A fitted model's guesses for known or invented materials (not simulated directly).

When Y5Pd2Al (space group I4/mcm) is calculated with ML-r²SCAN, the ρλ figure of merit along the worst transport axis is 30 ×10⁻¹⁶ Ω m².
We ran ML-r²SCAN on neutral V_Tb in ZnPt2Tb2 (space group P4/mbm) (remark: 4f moments left out) and found that its ΔM_tot per vacancy is 0.00 μ_B.
When AgInSe2O8 (space group P-1) is calculated with ML-HSE06, the below-gap reflectance is 0.08.
We ran ML-r²SCAN on CoSiN2 (space group P63/mmc) and found that its maximum local magnetic moment is 2.1 μ_B.
When Y5C (space group P2/m) is calculated with ML-r²SCAN, the magnetic moment per atom is 0.08 μ_B/atom.
When VKRb2F6 (space group R-3m) is calculated with ML-r2SCAN+U shifted to the HSE06 gap, the ν_d is 77.
When Sc8Sr3 (space group Immm) is calculated with ML-r²SCAN, the θ_Debye is 259 K.
When Ti3MgN (space group Pm-3m) is calculated with ML-r²SCAN, the rms band velocity at the Fermi level is 3.0 ×10⁵ m/s.